# Approximate values from a learned model for known or invented materials (not calculations)

Task: estimate the ML-r2SCAN result for Nb2Al2VSn3Mo4 [P4/mmm, #123].
Answer: cohesion energy calculated with SO coupling 4.83 eV atom⁻¹

Task: estimate the ML-r2SCAN result for Zr9Sc3Fe7Au4 [P-4m2, #115].
Answer: optical dielectric constant (imaginary part, 633 nm) 20.8

Task: estimate the ML-r2SCAN result for AuAlF6 [R-3].
Answer: ⟨ω_ph⟩ 316 1/cm

Q: What does ML-r2SCAN give for Mg2Rh2OS4F [P-4m2, #115]?
A: The CIE L* is 62.6.

Q: What does ML-r2SCAN with HSE06 band edges give for Ga-site Ce in gallium(III) selenide [Cc, #9] (in the growth that favours it most) (remark: further charges may be stable)?
A: The defect formation energy of the -1 charge state for E_F at the valence band edge is 4.12 eV.

Q: What does ML-r2SCAN + SOC give for C22Na16F6O2Se2 [P-1, #2]?
A: The r2SCAN band gap with spin-orbit coupling is 0.79 eV.

Q: What does ML-r2SCAN give for a neutral Ca vacancy in CaY2Si2 [I4/mmm] (Ca-rich)?
A: The total moment difference (final − initial) is -0.03 Bohr magnetons.

Q: What does ML-r2SCAN+U give for scandium tantalate [Pmc21, #26]?
A: The tensile modulus is 208 GPa.